Approximate values: calculated results with some random noise added.

Approximate HSE06 E_bind (Fermi energy at mid-gap, energy released on pairing) for an arsenic–silicon defect pair (As_Si–Si_i) in Si (elemental silicon) (remark: As_Si–Si_i(0) has rearranged away from the named sites): 0.55 eV.
We report the approximate HSE06 E_bind (Fermi energy at mid-gap, energy released on pairing) for a carbon–oxygen defect pair (CSi–ON) in beta-trisilicon tetranitride as about 1.72 eV.
The approximate PBE0 data give the E_bind (Ca_Al^-1 + Zr_Al^+1 ⇌ (Ca_Al–Zr_Al)^0, energy released on pairing) for a calcium–zirconium defect pair (CaAl–ZrAl) in AlN (aluminium nitride) as 0.39 eV.
With exchange and correlation described by approximate r2SCAN, the E_bind (Al_Si^-1 + B_C^0 ⇌ (Al_Si–B_C)^-1, energy released on pairing) for an aluminum–boron defect pair (AlSi–BC) in 4H-carborundum is about -0.06 eV.
System: Zn on Ga's site next to a vacancy of Ga in β-Ga2O3 (C2/m) (remark: Zn_Ga–v_Ga(-4) may not be converged; Zn_Ga–v_Ga can rearrange into a lower defect; v_Ga can rearrange into a lower defect); functional: approximate r2SCAN; E_bind (Zn_Ga^-1 + V_Ga^-3 ⇌ (Zn_Ga–V_Ga)^-4, energy released on pairing): -0.81 eV.
When a sodium–titanium defect pair (NaMg–TiMg) in MgO (magnesium monoxide) is treated with approximate r2SCAN, the E_bind (Na_Mg^-1 + Ti_Mg^+2 ⇌ (Na_Mg–Ti_Mg)^+1, energy released on pairing) is 1.4 eV.
